Surrogate-model predictions

crystal  theory  remark  work of separation [J/m²]
β-Ta2N (10-10)/orthorhombic Ti3B4 (001)  ML-estimated r2SCAN+rVV10  -  3.65
hexagonal Pt2B (0001)/trigonal AgScSe2 (0001)  ML-estimated r2SCAN+rVV10  this method failed a lab check: work of separation  1.59
hcp Er (0001)/orthorhombic InI (001)  ML-estimated r2SCAN+rVV10  this method failed a lab check: work of separation  1.7
CsCl-type HoRh (110)/half-Heusler YPtSb (110)  ML-estimated r2SCAN+rVV10  this method failed a lab check: work of separation  2.63
tetragonal KInTe2 (110)/tetragonal Si3Ge (210) [diamond structure (310)]  ML-estimated r2SCAN+rVV10  -  1.2
I4/mmm In(101) on C2/m BaBiO3(111)  ML-estimated r2SCAN+rVV10  this method failed a lab check: work of separation  1.57
hexagonal Be (0001)/face-centered cubic Au (100)  ML-estimated r2SCAN+rVV10  -  3.01
cubic ErSb (100)/tetragonal InGaP2 (100) [zincblende (110)]  ML-estimated r2SCAN+rVV10  this method failed a lab check: work of separation  0.8